crystal, symmetry, method, result
Ba2LaBiO6, R-3, ML-HSE06, ion-clamped dielectric constant 4.13
Ag2MnCl6, "R-3, #148", ML-HSE06, ion-clamped dielectric constant 5.17
Ag3Pb2Cl7, Cm, ML-r2SCAN, electronic contribution to the dielectric constant from r2SCAN 4.42
YLu2AlO6, "Pmmn, #59", ML-r2SCAN, electronic contribution to the dielectric constant from r2SCAN 3.93
BiCoO(SnO4), "P23, #195", ML-r2SCAN+U and HSE06, ion-clamped dielectric constant 4.94
Sr4Cr4Ge3IrO24, "P-1, #2", ML-r2SCAN, electronic contribution to the dielectric constant from r2SCAN 4.45
C14H11NO4, "C2/c, #15", ML-r2SCAN and r2SCAN+rVV10, ion-clamped dielectric constant 3.08
Be12Si5Ge5O24, "P-1, #2", ML-HSE06, ion-clamped dielectric constant 3.57
SmAgOS, P4/nmm, ML-r2SCAN, ion-clamped dielectric constant 6.28
HfMg2ZrB4O12, "C2, #5", ML-r2SCANh, ion-clamped dielectric constant 3.20
RaTiO3, P4mm, ML-r2SCAN, electronic contribution to the dielectric constant from r2SCAN 5.26
YC2Se4·2H2O, "C2/c, #15", ML-HSE06, ion-clamped dielectric constant 4.28